Surrogate-model predictions

At the ML-HSE06 hybrid DFT level, Te on O's site next to interstitial O in bixbyite In2O3 (Ia-3) (remark: shallow levels aren't counted) shows a transition level above valence band (+2/0) of 1.8 eV.

According to ML-estimated HSE06 hybrid DFT, substitutional Cu on the B site adjacent to substitutional Cu on the B site in hexagonal BN (remark: shallow levels aren't counted) has a transition level above valence band (+1/0) of 0.39 eV.

According to ML-HSE06 hybrid DFT, substitutional Be on the Al site adjacent to substitutional Cl on the O site in sapphire (Al₂O₃) (remark: shallow levels aren't counted) has a transition level above valence band (+3/+2) of 0.04 eV.

At the ML-estimated HSE06 hybrid DFT level, substitutional B on the Si site adjacent to substitutional Sn on the Si site in β-Si₃N₄ (remark: shallow levels aren't counted) shows a transition level above valence band (-1/-3) of 4.69 eV.

At the ML-HSE06 hybrid DFT level, Ag on Si's site next to Au on Si's site in diamond cubic Si (Fd-3m) (remark: shallow levels aren't counted) shows a transition level above valence band (0/-1) of 0.69 eV.

At the estimated HSE06 hybrid DFT level, substitutional Mg on the Y site adjacent to interstitial O in cubic Y₂O₃ (Ia3̄) (remark: shallow levels aren't counted) shows a transition level above valence band (0/-1) of 1.39 eV.

According to estimated HSE06 hybrid DFT, substitutional Ge on the Ga site adjacent to substitutional Zn on the Ga site in β-Ga₂O₃ (C2/m) (remark: shallow levels aren't counted) has a transition level above valence band (+2/+1) of 0.33 eV.

At the surrogate HSE06 hybrid DFT level, substitutional Mo on the Ga site adjacent to a H interstitial in hexagonal GaN (remark: shallow levels aren't counted) shows a transition level above valence band (0/-1) of 3.1 eV.